| Crystal | Symmetry | Case | Method | Remark | Result |
|---|---|---|---|---|---|
| (Ca,Zr)Ox-inserted amorphous SiO2/HfO2 at a cation dose of 10.9×10¹⁴ cm⁻² (50% Ca, 50% Zr) | - | - | ML-r2SCAN | a learned potential made the glass; this method failed a lab check; the HfO2 is largely crystalline | ΔVt -0.494 V |
| junction between In0.1875Al0.125Ga0.6875As0.75P0.25 and InGaAs (6.25% In) (substrate: GaAs0.1875P0.8125(001)) | - | - | ML-HSE06 + spin-orbit coupling | this method failed a lab check | conduction band offset ΔEc (positive if lower in In0.1875Al0.125Ga0.6875As0.75P0.25) -0.07 eV |
| rhombohedral Li6CuCd2(11-20) surface | No. 166 | - | ML-r2SCAN | - | work function Φ 3.05 eV |
| junction between CdSe and Hg0.5Cd0.25Mg0.25Se (substrate: ZnTe(001)) | - | - | ML-HSE06 + spin-orbit coupling | this method failed a lab check | conduction band offset ΔEc (positive if lower in CdSe) -0.34 eV |
| amorphous B54Ti35Si11 at 2.475 g/cm³ | - | - | ML-r²SCAN+rVV10 | a learned potential made the glass | per-atom formation energy -0.37 eV atom⁻¹ |
| monoclinic LiLa2O2(AsO4) | No. 13 | - | ML-r²SCAN+U | - | formation energy from the elements -2.90 eV atom⁻¹ |
| orthorhombic Sr4GeS2(0 1 0) surface | No. 63 | - | ML-r2SCAN | - | surface energy σ 0.56 J m-2 |
| hexagonal Sr3In2Ga14Se2O33 | No. 194 | Sr–Se antisite pair, charge: 0 | ML-r2SCAN | - | ΔE for site exchange of a nearby atom pair 5.89 eV |